Predictions of a model fitted to DFT for real and hypothetical materials.

Sr6YRh(InO3)6 [R-3] / ML-DFT-r2SCAN / static dielectric constant 16.5
AcHO [F$\bar{4}$3m, cubic] / ML-DFT-r2SCAN / static dielectric constant 13.5
BaLa$_{2}$(Te$_{3}$O$_{8}$)(TeO$_{3}$)$_{2}$ [C2/c, monoclinic] / ML-DFT-r2SCAN / static dielectric constant 19.4
Na$_{5}$Ca$_{4}$V$_{4}$O$_{17}$ [I$\bar{4}$, tetragonal] / ML-r²SCAN+U and HSE06 / static dielectric constant 10.5
MnSc2O4 [Fd-3m] / ML-r²SCANh / static dielectric constant 14.4
SrTi2O5 [Pmmn] / ML-DFT-r2SCAN / static dielectric constant 14.7
CaBi$_{2}$Se$_{4}$ [R$\bar{3}$m, rhombohedral] / ML-DFT-r2SCAN / static dielectric constant 33.9
BaHg$_{2}$Zn$_{2}$S$_{5}$ [P222$_{1}$, orthorhombic] / ML-r²SCAN+rVV10 / static dielectric constant 15.3
ZnAlHfN3 [I-42d] / ML-DFT-r2SCAN / static dielectric constant 11.1
SrZn14Si7Ag2Se30 [P1] / ML-DFT-r2SCAN / static dielectric constant 10.2
Cd5OS4 [R3m] / ML-r²SCAN and r²SCAN+rVV10 / static dielectric constant 9.6
YThO$_{2}$N [Pnma, orthorhombic] / ML-r²SCANh / static dielectric constant 26.0